Machine-learning estimates, not calculations

crystal & functional & remark & result \\
\hline
I4/mmm Y2BiO2(001) on I4mm Pb2ZrTiO6(100) [perovskite (110)] & estimated r2SCAN+rVV10 & this method failed a lab check: work of separation & work of separation (WoS) 2.41 J/m² \\
Fm-3m ZrN(100) on C2/m ZnV2O6(201) & estimated r2SCAN+rVV10 & this method failed a lab check: work of separation & work of separation (WoS) 2.35 J/m² \\
trigonal Sb2Te (0001) on an orthorhombic ScSi (001) substrate & estimated r2SCAN+rVV10 & - & work of separation (WoS) 0.94 J/m² \\
rhombohedral HgIn (01-12) on a monoclinic Ni5Ge3 (100) substrate & estimated r2SCAN+rVV10 & - & work of separation (WoS) 2.3 J/m² \\
face-centered cubic Pt (100) on a cubic ScS (100) substrate & estimated r2SCAN+rVV10 & - & work of separation (WoS) 3.37 J/m² \\
cubic TiRu (100) on a cubic GaAs (110) substrate & estimated r2SCAN+rVV10 & this method failed a lab check: work of separation & work of separation (WoS) 2.86 J/m² \\
rhombohedral Al2O3 (01-12) on a hexagonal CuAlO2 (11-20) substrate & estimated r2SCAN+rVV10 & - & work of separation (WoS) 1.34 J/m² \\
Cu3Au-type VIr3 (110) on a cubic ZrRu (110) substrate & estimated r2SCAN+rVV10 & - & work of separation (WoS) 5.3 J/m² \\
Pm-3m SmRh(110) on Pm-3m PrMg(111) & estimated r2SCAN+rVV10 & - & work of separation (WoS) 2.27 J/m² \\
Os(0001) on Si2N2O(110) (sinoite structure) & estimated r2SCAN+rVV10 & this method failed its lab check & interfacial cleavage energy 2.19 J/m² \\
P21/c MoO2(100) on Fm-3m NiSi2(110) & estimated r2SCAN+rVV10 & - & work of separation (WoS) 1.47 J/m² \\
hexagonal AuSn (0001) on a tetragonal PdHg (110) substrate & estimated r2SCAN+rVV10 & - & work of separation (WoS) 1.89 J/m² \\